Properties predicted by machine learning for real and hypothetical materials (not simulated directly)

lithium molybdenum sulfide Li₄Mo₃S₅ (P1̄); ML-HSE06; static dielectric constant κ 14.0
rhodium gallium vanadium selenide RhGaV₃Se₈ (R3m); ML-r2SCAN and PBEsol+U; static dielectric constant κ 19.2
In₃ONS₂ (F4̄3m); ML-r2SCAN and HSE06; static dielectric constant κ 12.9
sodium mercury tin sulfide Na₂HgSnS₄ (I4̄); ML-HSE06+D3; static dielectric constant κ 8.6
chalcopyrite zinc silicon nitride; ML-r2SCAN; static dielectric constant κ 9.3
La4O4SeP2 (Amm2); ML-r2SCAN; static dielectric constant κ 20.8
AgBi₂CuO₂Se₂ (P4̄m2); ML-r2SCAN and PBEsol+U; static dielectric constant κ 108
potassium magnesium vanadium fluoride K₃Mg₂VF₉ (P3̄m1); ML-r2SCAN+U and HSE06; static dielectric constant κ 6.45
silver calcium vanadium oxide AgCaVO₄ (P1̄); ML-r2SCAN; static dielectric constant κ 11.3
AgScSe2 (P-3m1); ML-r2SCANh; static dielectric constant κ 21.9
AgGeF5 (C2/c); ML-r2SCAN; static dielectric constant κ 5.83
Sr₂PoTe (P4/nmm); ML-r2SCAN and r2SCAN+rVV10; static dielectric constant κ 11.2